| Compound | Space group | Case | Functional | Remark | Result |
|---|---|---|---|---|---|
| LiAmZn₆Ni₁₂O₃₂ | Cm, monoclinic | - | ML-r2SCAN+U | - | shear modulus 55 GPa |
| VRh₃(100) on a FeAs₂(101) substrate | - | - | ML-r2SCAN+rVV10 with HSE06 band edges | this method failed a lab check | Schottky barrier height for electrons 0.7 eV |
| PdSn2O6 | P42/mnm | (110) surface | ML-r2SCAN | - | valence band maximum below the vacuum level 7.3 eV |
| amorphous Al64Sb36 oxynitride with 9% N | - | - | an ML model of a learned potential | - | density 4.0 g/cm^3 |